Estimates, from a fitted model

# ML-estimated fundamental band gap [eV]; ML-estimated heat of formation [eV/atom]
CsEr0.8Pr0.2ZnSe3: 2.44 -1.6
SrCaTe2O6: 3.82 -2.2
Zn2Al2S3Te2: 2.94 -1.0
Ho3BW0.9Re0.1O9: 3.54 -3.3
PrIn0.3Sc0.7O3: 4.67 -3.5
Rb2V4GeO13: 2.61 -2.3
Er1.7Ho0.3S3Cl12: 3.34 -1.3
Rb0.95Cs0.05Br: 6.99 -2.0
Ba1.9Sr0.1ZnAg1.854Se2O2: 1.83 -1.7
Rb2Al2SiSe6: 3.15 -1.2
BaCoSeO: 1.27 -1.8
B2AsS: 2.23 -0.39
PbPdS2: 0.93 -0.44
K2.94Na0.06SbS3 (P2_13): 2.72 -1.1
Ba2As1.66Bi0.34Se5: 1.31 -1.1
LaH5S2O8: 7.00 -1.7
PrZr3H0.05F14.95: 8.16 -4.0
Co(CAs)2: 1.29 0.49
Ba4Dy0.98Tm0.02AgSe6: 2.28 -2.0
CsCd4Ga4.9In0.1Te12: 1.64 -0.53
AgTl2BiS3: 1.11 -0.32
Ag3AlCl6: 3.76 -1.1
Cs2Ag0.92Na0.08ScCl6: 4.57 -2.2
Cd0.99Cu0.01Fe2O4: 1.87 -1.6
Gd2Fe2P2O9: 3.17 -2.8
LiCr3(BiO3)4: 1.97 -1.8
Mn2Ag2Se2S3: 1.01 -0.47
Sb0.43As0.57Cu3S4 (I-42m): 1.04 -0.26
Gd(AlS2)3: 2.89 -1.6
Bi2S0.03Se2.97: 0.35 -0.28
InSb0.15As0.85: 0.25 -0.26
Li2MgGeSe4: 2.34 -1.0